ML-DFT-r2SCAN predicts that Al3Zr on amorphous ZrO2 (remark: a learned potential made the glass; this method failed a lab check) has a gate electrode EWF of 3.69 eV.